Surrogate-model predictions

crystal & space group & case & method & result \\
\hline
monoclinic Ga2O3 & - & complex of the Zr-on-Ga substitution and interstitial Li at nearest-neighbour separation & estimated HSE06 & charge-conserving binding energy for Zr_Ga(+1) + Li_i(+1) → Zr_Ga–Li_i(+2) -0.39 eV \\
tetragonal GeO2 & - & complex of Sc substituting for Ge and a vacancy on the O sublattice at nearest-neighbour separation & ML-predicted HSE06 & binding energy associated with Sc_Ge(-1) + v_O(0) → Sc_Ge–v_O(-1) 0.43 eV \\
HfZrO4 & Pc & first-neighbour pair formed by the K_Hf substitutional defect and the B-on-Zr substitution, an ordered alloy & ML-estimated HSE06 & binding energy (positive if they attract) (between neutral defects) 2.24 eV \\
tetragonal SrTiO3 & - & nearest-neighbor pair of a titanium vacancy and carbon in place of one strontium atom & surrogate HSE06 & binding energy for E_F pinned at mid-gap 1.24 eV \\
diamond & - & Sn-on-C substitution with substitutional Cu on the C site as its nearest neighbour & estimated HSE06 & binding energy with pair and constituents neutral 3.25 eV \\
c-BN & - & substitutional C on the N sublattice next to interstitial Li & ML-HSE06 & binding energy for C_N(-1) + Li_i(+1) → C_N–Li_i(0) 1.26 eV \\
zinc-blende InP & F-43m & P_In-Cr_i complex & estimated HSE06 & association energy for P_In(+1) + Cr_i(+1) → P_In–Cr_i(+2) 0.81 eV \\
zinc-blende GaP & F-43m & single Nb atom replacing Ga paired with the O_P substitutional defect at nearest-neighbour distance & estimated HSE06 & fixed-charge binding energy (q = +1) 0.9 eV \\
silicon & - & nearest-neighbor pair of an extra, interstitial N atom and a Be atom occupying a Si site & surrogate HSE06 & binding energy (positive if they attract) (between neutral defects) 2.24 eV \\
wurtzite BeO & P63mc & nearest-neighbor pair of a Si_Be substitution and O replacing a Be atom & ML-estimated HSE06 & binding energy at E_F = the conduction band's bottom -0.25 eV \\
monoclinic ZrO2 & P21/c & nearest-neighbor pair of interstitial Mn and Hf replacing a Zr atom & ML-estimated HSE06 & binding energy when E_F lies at mid-gap 0.05 eV \\
bixbyite In2O3 & - & nearest-neighbor pair of a Li atom at an interstitial site and substitutional Ca on the In sublattice & ML-estimated HSE06 & neutral-state association energy 2.55 eV \\
wurtzite GaN & P63mc & Li_Ga-Zr_Ga complex & surrogate HSE06 & binding energy of the pair in charge state +1 0.28 eV \\
rutile SnO2 & - & Li on the Sn sublattice with an interstitial Co atom as its nearest neighbour & estimated HSE06 & binding energy (positive if they attract) (between neutral defects) 6.51 eV \\
w-AlN & - & O on N's site next to Sr on Al's site & estimated HSE06 & fixed-charge binding energy (q = +1) 1.08 eV \\
polar orthorhombic HfO2 & - & tungsten replacing a hafnium atom beside a silicon atom occupying a hafnium site & ML-estimated HSE06 & binding energy (positive if they attract) (Si_Hf(-2) + W_Hf(-6) → Si_Hf–W_Hf(-8)) -0.93 eV \\
rhombohedral LaAlO3 & R-3c & complex of substitutional Hf on the La sublattice and an In atom occupying a La site & ML-predicted HSE06 & association energy for Hf_La(0) + In_La(0) → Hf_La–In_La(0) 0.09 eV \\
α-quartz SiO2 & - & F_O-S_O pair & surrogate HSE06 & binding energy (positive if they attract) (between neutral defects) 0.53 eV \\
cubic Sc2O3 & Ia-3 & Mg at a Sc site paired with a Ni atom at an interstitial site & ML-estimated HSE06 & neutral complex dissociation energy 3.51 eV \\
zinc-blende AlAs & - & Mg on Al's site next to interstitial N & estimated HSE06 & binding energy (positive if they attract) (Mg_Al(-1) + N_i(+1) → Mg_Al–N_i(0)) 0.76 eV \\
zinc-blende GaAs & F-43m & Ag_Ga-Cu_Ga pair & ML-HSE06 & energy lowering upon pairing, Ag_Ga(0) + Cu_Ga(0) → Ag_Ga–Cu_Ga(0) 0.3 eV \\
InGaZnO4 & P2/m & nearest-neighbor pair of Sn replacing a Ga atom and a P_In substitution, an ordered alloy & ML-predicted HSE06 & charge-neutral pair binding energy 0.24 eV \\
rutile (TiO2) & - & As on the O site paired with a missing O atom & ML-HSE06 & binding energy in the neutral charge state 1.66 eV \\
4H-SiC & - & Cu_i interstitial beside a vacant silicon site & ML-HSE06 & E_B (neutral) 4.42 eV \\
CaF2 & Fm-3m & O_F-Ni_i complex & ML-HSE06 & binding energy of the -2 complex -0.08 eV \\
zinc-blende SiGe & - & P in place of one Si atom next to substitutional Sn on the Si sublattice, an ordered alloy & ML-predicted HSE06 & neutral-state association energy 0.03 eV \\
zinc-blende ZnS & - & substitutional Nb on the Zn site immediately neighbouring Y on the Zn sublattice & estimated HSE06 & binding energy (positive if they attract) (Nb_Zn(+1) + Y_Zn(+1) → Nb_Zn–Y_Zn(+2)) -0.24 eV \\
Si2N2O & Cmc21 & strontium replacing a silicon atom paired with a vacancy on the silicon site & ML-predicted HSE06 & pair binding energy for a Fermi level at the conduction band's bottom -1.82 eV \\
α-Al2O3 & - & Hf at an Al site next to a Ni atom at an interstitial site & ML-HSE06 & E_B (neutral) 1.04 eV \\
litharge-type SnO & - & nearest-neighbour pair of P at a site normally held by Sn and a single Ba atom replacing Sn & estimated HSE06 & binding energy (positive if they attract) (Fermi level at the conduction band's bottom) 0.56 eV \\
bulk 2H-WSe2 & - & V_Se-Fe_i pair & ML-HSE06 & fixed-charge binding energy (q = 0) 1.73 eV \\
wurtzite ZnO & - & nearest-neighbor pair of Sn at a Zn site and substitutional N on the O sublattice & ML-estimated HSE06 & complex binding energy for total charge +1 1.81 eV \\